| crystal | space group | system | functional | remark | transition level ε(-1/0) measured from the VBM [eV] |
|---|---|---|---|---|---|
| SrCuScSe3 | P21/m | Li replacing Sr | ML-hybrid DFT (HSE06) | further charges may be stable | 0.0 |